A fitted model's guesses for materials that may not exist.

We ran an ML model of the study of a defect (r2SCAN, against HSE06's band edges, with one trapped carrier's self-interaction removed) on Fe on C's site in K2H12C7S4 (Cm) (remark: further charges may be stable) and found that its defect formation energy E$_{f}$ (E$_{F}$ at midgap, most favorable chemical potentials) is 2.37 eV.
When La$_{2}$Ni$_{3}$/Ge (110) is calculated with ML-r2SCAN, the specific interfacial energy is -1.61 J/m2.